{"compound": "Sn₀.₈₄Ga₀.₁₆O₁.₉₂ glass", "method": "ML-r²SCAN+rVV10", "remark": "a learned potential made the glass", "Young modulus [GPa]": 130}
{"compound": "MgPBaOxNy glass (Mg:P:Ba = 63:28:9, O:N = 64:36)", "method": "ML-r²SCAN+rVV10", "remark": "a learned potential made the glass", "Young modulus [GPa]": 106}
{"compound": "Ti₀.₅₂Sr₀.₃₈Li₀.₁O₁.₄₇ glass", "method": "ML-r²SCAN+rVV10", "remark": "a learned potential made the glass", "Young modulus [GPa]": 77}
{"compound": "Ga₀.₅₁Zn₀.₃Ge₀.₁₉O₁.₄₄₅ glass", "method": "ML-r²SCAN+rVV10", "remark": "a learned potential made the glass", "Young modulus [GPa]": 95}
{"compound": "glassy Co₆₈Hf₂₅Zr₇", "method": "ML-r2SCAN", "remark": "a learned potential made the glass; the modulus is about 15% above a fully relaxed glass's", "Young modulus [GPa]": 129}
{"compound": "glassy Ni₆₈W₃₂", "method": "ML-r2SCAN", "remark": "a learned potential made the glass; the modulus is about 15% above a fully relaxed glass's", "Young modulus [GPa]": 170}
{"compound": "In₃₄S₇Se₄₉Te₁₀ glass", "method": "ML-r²SCAN+rVV10", "remark": "a learned potential made the glass", "Young modulus [GPa]": 30.9}
{"compound": "amorphous Sn50Ge21Te29", "method": "ML-r²SCAN+rVV10", "remark": "a learned potential made the glass", "Young modulus [GPa]": 38.5}
{"compound": "HfSiOxNy glass (Hf:Si = 83:17, O:N = 50:50)", "method": "ML-r²SCAN+rVV10", "remark": "a learned potential made the glass", "Young modulus [GPa]": 162}
{"compound": "amorphous Sc79La21 oxide", "method": "ML-r²SCAN+rVV10", "remark": "a learned potential made the glass", "Young modulus [GPa]": 121}
{"compound": "amorphous Ga57Ti31Si12 oxide", "method": "ML-r²SCAN+rVV10", "remark": "a learned potential made the glass", "Young modulus [GPa]": 103}
{"compound": "amorphous Hf93Sc7 oxynitride with 48% N", "method": "ML-r²SCAN+rVV10", "remark": "a learned potential made the glass", "Young modulus [GPa]": 165}
{"compound": "amorphous Ta66Zr34 oxide", "method": "ML-r²SCAN+rVV10", "remark": "a learned potential made the glass", "Young modulus [GPa]": 104}
{"compound": "glassy B₂₃C₄Fe₇₃", "method": "ML-r2SCAN", "remark": "a learned potential made the glass; the modulus is about 15% above a fully relaxed glass's", "Young modulus [GPa]": 191}
{"compound": "Bi₂₄S₃₆Se₄₀ glass", "method": "ML-r²SCAN+rVV10", "remark": "a learned potential made the glass", "Young modulus [GPa]": 18.0}
{"compound": "Ti₀.₄₄Hf₀.₂₃Y₀.₁₇Al₀.₁₆O₁.₈₃₅ glass", "method": "ML-r²SCAN+rVV10", "remark": "a learned potential made the glass", "Young modulus [GPa]": 132}
{"compound": "amorphous Ga39In30Pd18Sr13 oxide", "method": "ML-r²SCAN+rVV10", "remark": "a learned potential made the glass", "Young modulus [GPa]": 92}
{"compound": "melt-quenched amorphous hafnium zinc magnesium oxide (Zn/(Hf+Zn+Mg) = 0.45, Mg/(Hf+Zn+Mg) = 0.05)", "method": "ML-r²SCAN+rVV10", "remark": "a learned potential made the glass", "Young modulus [GPa]": 122}
{"compound": "amorphous Sb24Se34S42", "method": "ML-r²SCAN+rVV10", "remark": "a learned potential made the glass", "Young modulus [GPa]": 17.0}
{"compound": "Hf₀.₅Ba₀.₂₉Zr₀.₂₁O₁.₇₁ glass", "method": "ML-r²SCAN+rVV10", "remark": "a learned potential made the glass", "Young modulus [GPa]": 90}
{"compound": "Al₀.₂₈Zn₀.₂₈Si₀.₂₅Ga₀.₁₉O₁.₄₈₅ glass", "method": "ML-r²SCAN+rVV10", "remark": "a learned potential made the glass", "Young modulus [GPa]": 96}
{"compound": "B₀.₆C₀.₄ glass (density 2.428 g/cm³)", "method": "ML-r²SCAN+rVV10", "remark": "a learned potential made the glass", "Young modulus [GPa]": 329}
{"compound": "glassy Ta₂₈Ti₃₄Zr₃₈", "method": "ML-r2SCAN", "remark": "a learned potential made the glass; the modulus is about 15% above a fully relaxed glass's", "Young modulus [GPa]": 79}
{"compound": "Mg₀.₅₂Hf₀.₄₈O₁.₄₈ glass", "method": "ML-r²SCAN+rVV10", "remark": "a learned potential made the glass", "Young modulus [GPa]": 140}
{"compound": "Ta₀.₉₁La₀.₀₉O₂.₄₁ glass", "method": "ML-r²SCAN+rVV10", "remark": "a learned potential made the glass", "Young modulus [GPa]": 88}
{"compound": "Zr₀.₈₉Sn₀.₀₇Al₀.₀₄O₁.₉₈ glass", "method": "ML-r²SCAN+rVV10", "remark": "a learned potential made the glass", "Young modulus [GPa]": 140}
{"compound": "amorphous Ta50Ir37Zn13", "method": "ML-r2SCAN", "remark": "a learned potential made the glass; the modulus is about 15% above a fully relaxed glass's", "Young modulus [GPa]": 163}
{"compound": "Fe₃₅N₅₉Pd₆ glass", "method": "ML-r2SCAN", "remark": "a learned potential made the glass; the modulus is about 15% above a fully relaxed glass's", "Young modulus [GPa]": 94}
{"compound": "amorphous N30Zr24Al24Zn22 oxide", "method": "ML-r²SCAN+rVV10", "remark": "a learned potential made the glass", "Young modulus [GPa]": 98}
{"compound": "Hf₀.₇₂Al₀.₁₄Y₀.₁₄O₁.₈₆ glass", "method": "ML-r²SCAN+rVV10", "remark": "a learned potential made the glass", "Young modulus [GPa]": 146}
{"compound": "amorphous Si73Mg27 oxynitride with 50% N", "method": "ML-r²SCAN+rVV10", "remark": "a learned potential made the glass", "Young modulus [GPa]": 156}
{"compound": "Ge₁₄Sb₅₅Se₃₁ glass", "method": "ML-r²SCAN+rVV10", "remark": "a learned potential made the glass", "Young modulus [GPa]": 28.7}